Rough figures, taken from calculations and perturbed at random.

Our approximate r²SCAN+rVV10 with HSE06 band edges estimate of the conduction offset (film less substrate) for rhombohedral antimony telluride (0001) deposited on tetragonal Zr3GeO8(001) is -1.8 eV.
The approximate r²SCAN+rVV10 with HSE06 band edges number for the conduction offset (film less substrate) of cubic aluminum arsenide (110) deposited on cubic calcium oxide (100) is -1.6 eV.
In approximate r²SCAN+rVV10 with HSE06 band edges, the conduction offset (film less substrate) associated with Pn-3m SiC2N4(110) on P-3m1 La2O2S(01-11) is 0.67 eV.
In approximate r²SCAN+rVV10 with HSE06 band edges, the conduction offset (film less substrate) associated with rhombohedral GST124(0001) deposited on rhombohedral indium fluoride (01-12) is about -0.58 eV.
The conduction offset (film less substrate) that approximate r²SCAN+rVV10 with HSE06 band edges assigns to F-43m ZrCoBi(110) on Fm-3m K2O(110) is about 0.3 eV.
Within the approximate r²SCAN+rVV10 with HSE06 band edges approximation, the conduction offset (film less substrate) for tetragonal CdZnTe2(100) [zincblende (110)] deposited on trigonal barium antimonate (10-11) takes the value -0.1 eV.
If approximate r²SCAN+rVV10 with HSE06 band edges is used for m-LaVO4(001) deposited on rhombohedral bismuth telluride (0001), the resulting conduction offset (film less substrate) is 0.97 eV.
The short answer is that the approximate r²SCAN+rVV10 with HSE06 band edges conduction offset (film less substrate) for orthorhombic ruthenium diphosphide (101) deposited on orthorhombic silicon diselenide (010) is about -0.21 eV.
In this work, the conduction offset (film less substrate) for I4/mcm KN3(100) on Pnma SnS(100) at the approximate r²SCAN+rVV10 with HSE06 band edges level is about 2.57 eV.
The short answer is that the approximate r²SCAN+rVV10 with HSE06 band edges conduction offset (film less substrate) for tetragonal Cu2ZnSiTe4(001) deposited on monoclinic lithium orthotantalate (001) is -2.3 eV.
For the conduction offset (film less substrate) of t-ZrO2(001) deposited on cubic beryllium sulfide (110), approximate r²SCAN+rVV10 with HSE06 band edges yields -0.49 eV.
Method: approximate r²SCAN+rVV10 with HSE06 band edges; property: conduction offset (film less substrate); structure: orthorhombic SrSi6N8(010) deposited on C54 RuAl2(001); value: about 2.23 eV.
In the approximate r²SCAN+rVV10 with HSE06 band edges description of F-43m ScNiBi(110) on Cmce KO(010), the conduction offset (film less substrate) is about -1.05 eV.
